Estimates, from a fitted model

# ML-estimated transverse sound speed [mm/μs]; ML-estimated atomic volume Ω [Å³]; ML-estimated formation enthalpy [eV atom⁻¹]; ML-estimated melting temperature T_m [K]; ML-estimated thermal conductivity κ [W/(m K)]
Ba0.3Nb0.7, 1.7, 26.3, 0.16, 1375, 10
PdRhAu, 1.9, 15.07, 0.03, 1532, 53
Cr0.75Ta0.25, 3.1, 13.48, -0.06, 2202, 35
YCdPt, 1.8, 21.3, -0.84, 1614, 22
CdAgSb, 1.4, 23.0, -0.06, 831, 13
RbCr2As2, 2.0, 22.4, -0.39, 1359, 5.7
KBr0.9Cl0.1 (Pm-3m, No. 221), 1.7, 35.4, -2.06, 957, 2.4
Ti2AlC0.58N0.42 (P63/mmc), 5.4, 13.45, -0.94, 2337, 31